| Formula | Space group | System | Functional | Remark | Result |
|---|---|---|---|---|---|
| MgMoO4·H2O | P-1 | substitutional Nb impurity at the Mg site | ML-HSE | further charges may be stable | (0/+) charge transition level above the VBM 4.68 eV |
| Mg2SrGe2O7 | I4/mmm | (213) face | ML-r²SCAN | - | surface energy per unit area 1.30 J m⁻² |
| amorphous Al2O3-Na2O-SiO2 (molar ratio 35.7:23:41.3) | - | - | ML-r²SCAN with HSE06's shift | a learned potential made the glass; this method failed a lab check | predicted optical band gap E_g from the Tauc plot 5.61 eV |
| amorphous Te44Ge35Sb21 | - | - | ML-HSE | a learned potential made the glass | predicted electronic gap not counting tail states 1.19 eV |